Calculated results with some random noise added

approximate HSE06 run on baddeleyite-type hafnium dioxide, pair made of interstitial lithium and an aluminum atom occupying a hafnium lattice site finished: pairing energy for neutral pair from neutral constituents (energy cost of separating the pair) = 5.44 eV